However they are worded, all statements below give machine-learned estimates of the named method's results, not calculations or measurements. Some random noise has been added.

The value we adopt for the ML-predicted r2SCAN+rVV10 relaxed separation work (lower of the values for leaving the impurity on the film or on the substrate) of Tl(0001) deposited over B at an areal density of 5.1 nm^-2 on MnP-type PtSi(011) (remark: this method has passed no lab check, and failed one on pairs that react) is 1.13 J/m2.
Checked the ML-predicted r2SCAN+rVV10 work of separation after relaxation for Hf(0001) on CoSi(001) (FeSi structure) with Mg impurities at 1.0e15 cm⁻² trapped beneath the film (remark: this method has passed no lab check, and failed one on pairs that react) and got 2.72 J/m2.
In the ML-predicted r2SCAN description of an interface holding 11.2 Cl atoms per square nanometre between Pt(001) and rutile-type RuO2(110) (remark: not checked against measurements), the impurity-modified work of separation is 0.8 J/m².
If you need the relaxed separation energy per unit area for Cr(110) deposited over an amount of Cl equivalent to 0.88 ML on baddeleyite-type HfO2(111) (remark: this method failed a lab check: a work of adhesion's change between two substrates), ML-predicted r2SCAN+rVV10 gives about 0.4 J/m2.
Within the ML-predicted r2SCAN approximation, the relaxed film-substrate work of separation for Bi(0001) on Mo-ended rhombohedral MoB2-type MoB2(0001) with an amount of Cr equivalent to 1.43 ML between them (remark: not checked against measurements) takes the value about 2.5 J/m2.
The entry for Pt(001) bonded to Y2Si2O7(110) (thortveitite structure) with 2/3 ML of Ti in between (remark: this method failed a lab check: a work of adhesion's change between two substrates) records the ML-predicted r2SCAN+rVV10 separation energy per unit area (after relaxation, impurity kept on the side that minimizes the energy) as 1.7 J/m2.
The ML-predicted r2SCAN+rVV10 data give the relaxed separation work (lower of the values for leaving the impurity on the film or on the substrate) for Mo(110) on V-ended V3Si(001) (A15 structure) with B at 1/4 monolayer coverage where the two meet (remark: this method has passed no lab check, and failed one on pairs that react) as 4.8 J/m2.
Checked the ML-predicted r2SCAN relaxed work of separation for a layer of In(101) on a substrate of TeO2(101) (paratellurite structure) with B at 9.3 atoms per nm² sandwiched between them (remark: not checked against measurements) and got about 0.24 J/m².
With ML-predicted r2SCAN, the work of separation (relaxed separated slabs minus the joined interface, per unit area, with the impurity on its preferred side) for the Sb(0001)/fluorite-type CoSi2(111) interface after the addition of 4.6 Al atoms per square nanometre (remark: not checked against measurements) is 0.6 J/m2.
